All results below come from a machine-learned surrogate that estimates what the named method would give; none is a calculation or measurement. Some random noise has been added.

According to estimated HSE, the neutral-interstitial binding energy for a single P2V defect in diamond-cubic Ge (Fd-3m) after capturing an extra S atom between lattice sites equals 2.4 eV.
As for a layer of Pt(001) on a substrate of Pd-terminated PdCoO2(0001) with O at 10.9 atoms per nm² sandwiched between them (remark: this method has passed no lab check, and failed one on pairs that react), the work of separation after relaxation with estimated r2SCAN+rVV10 comes out at about 2.8 J m⁻².
In the case of the RhO2 (relaxed from COD 1538934)/SiGe(100) heterointerface hosting Ni at an interstitial site (remark: an idealized interface), the interfacial segregation energy from estimated r²SCAN is -1.3 eV.
The estimated r²SCAN result for the segregation energy of an extra vanadium atom between lattice sites at the interface between ZrW2 (relaxed from COD 1540828) and Si(100) (remark: an idealized interface) is -2.13 eV.
Estimated r²SCAN predicts the work of separation for the Ag(001)/WO2(111) interface with an amount of H equivalent to 0.38 ML (remark: not checked against measurements) to be 0.6 J m⁻².
In estimated r²SCAN, the segregation energy (energy change on moving the dopant from inside the semiconductor to its most stable interface site) associated with interstitial Cu at the Ge(100) face beneath a layer of La3Se4 (remark: an idealized interface) is -1.3 eV.
